Approximate values: calculated results with some random noise added.

We report the approximate HSE06 transition level above valence band (+1/0) for substitutional F on the O site adjacent to substitutional P on the Si site in sinoite (Si2N2O) as 2.35 eV.
At the approximate r²SCAN level, the transition level above valence band (-2/-3) for a substitutional C atom adjacent to a substitutional C atom in Ge is about -0.1 eV.
As for substitutional Al on the Ga site adjacent to a Ga vacancy in GaN, the transition level above valence band (+1/0) with approximate HSE06 comes out at about 0.63 eV.
In the approximate r²SCAN description of substitutional C on the O site adjacent to substitutional La on the Hf site in polar orthorhombic HfO2 (Pca21), the transition level above valence band (-2/-3) is 3.1 eV.
With the approximate PBE0 functional, the transition level above valence band (+2/0) for substitutional Hf on the Al site adjacent to substitutional Si on the Al site in theta-Al2O3 works out to about 5.33 eV.
Method: approximate r²SCAN; property: transition level above valence band (0/-1); structure: substitutional Be on the B site adjacent to substitutional C on the N site in hexagonal BN; value: about 1.59 eV.
Method: approximate r²SCAN; property: transition level above valence band (-1/-2); structure: substitutional Ag on the Cd site adjacent to substitutional As on the Te site in CdTe; value: 0.5 eV.
Next is substitutional Mg on the Ti site in anatase TiO2 (I41/amd), where approximate r²SCAN puts the transition level above valence band (0/-2) at about 0.41 eV.
